Estimates, from a fitted model

# ML-estimated band gap E_g [electron-volts]; ML-estimated Debye temperature [kelvin]; ML-estimated nanoindentation hardness [GPa]; ML-estimated thermal conductivity [W/mK]; ML-estimated volume per atom [Å³]
GaNiB14 = 1.69, 999, 27.4, 32.0, 7.82
Mo3CuLi4O12 = 2.59, 401, 4.47, 2.16, 12.31
Co2NaO3 = 1.41, 474, 7.1, 9.0, 9.98
Te4Al4Ge = 1.73, 231, 2.56, 2.01, 29.0
CuAl0.26Ga0.74Te2 = 1.44, 227, 2.63, 3.90, 27.0
Al0.88In0.12P = 2.45, 475, 6.8, 17.0, 21.1
Gd3Si2S8I = 2.96, 255, 2.95, 0.92, 23.2
InP0.4N0.6 = 0.68, 333, 6.2, 24.5, 18.97
Ge0.97Ti0.03Te (R3m) = 0.68, 214, 1.13, 1.61, 27.2
Ga2Eu2Li2GeSe8 = 2.15, 214, 2.30, 1.22, 24.9
BiLi5S4 = 1.92, 313, 1.59, 1.26, 18.30
SnIn4Te3 (I4/mcm) = 0.26, 165, 1.59, 0.99, 30.1
Sn2Gd2O5 = 2.54, 299, 4.42, 2.14, 16.57
Cs2TiRb2S4 = 3.06, 153, 1.07, 0.64, 35.1
Sn2ZnO5 = 3.40, 447, 7.7, 7.5, 12.35
Ag6B3PS10 = 2.42, 207, 1.97, 0.406, 19.03